Estimates for ideal, clean interfaces

crystal	method	remark	work of separation [J/m²]
Pmmn Cu3Ge(001) on Fm-3m PbS(100)	estimated r2SCAN+rVV10	this method failed a lab check: work of separation	1.2